Machine-learning estimates, not calculations

formula; symmetry; case; theory; result
alpha-quartz SiO2; P3221; As on Si's site next to interstitial K; ML-predicted hybrid DFT (HSE06); pairing energy for EF at the CBM (> 0 is attractive) 0.68 eV
α-quartz GeO2; P3121; substitutional magnesium on the germanium site adjacent to substitutional phosphorus on the oxygen site; ML-estimated hybrid DFT (HSE06); pairing energy for neutral defects (> 0 is attractive) 3.75 eV